Estimated by a model fitted to DFT

compound; method; remark; work of separation per unit area [J/m^2]
Ti8C5(01-12)/CaGa2As2(11-20) interface; ML-r²SCAN+rVV10; this method failed a lab check: work of separation; 2.23
W2C(101)/Er(0001) interface; ML-r²SCAN+rVV10; -; 4.28